# Approximate values from a learned model for known or invented materials (not calculations)

Formula	Space group	Case	Theory	Remark	Result
Cd0.375Mg0.625S0.125Te0.875–Mg0.25Cd0.75Te heterointerface, strained to CdTe (001)	-	-	ML-HSE06 with spin–orbit coupling	this method failed a lab check	conduction band step from the first layer to the second layer -0.2 eV
tetragonal MgF2	P4_2/mnm	temperature: 300	ML-r2SCAN	-	isotopically pure average lattice thermal conductivity at 300 K (r2SCAN, BTE) 24 W/m-K
ZnSb2O6(101)/BaCu2S2(100) interface, fit 3	-	-	ML-r2SCAN+rVV10 with HSE06 band edges	-	valence band step from the substrate to the film -2.5 eV
film of TiC(100) on ZnAs(001)	-	-	ML-r2SCAN+rVV10	this method failed a lab check	work of separation W_sep 1.0 J m⁻²
cubic W	Im-3m	dilute Mo impurity	ML-r2SCAN	-	heat of solution with respect to the pure elemental solute -0.1 eV
V(110) on a BaF2(111) substrate	-	-	ML-r2SCAN+rVV10 with HSE06 band edges	-	n-type barrier height 2.1 eV
rhombohedral Si4O7	R-3	-	ML-HSE06	-	electronic contribution to the dielectric constant 2.5
Hf2Ga/InP(110)	-	-	ML-r2SCAN	-	specific interface energy γi -0.2 J m⁻²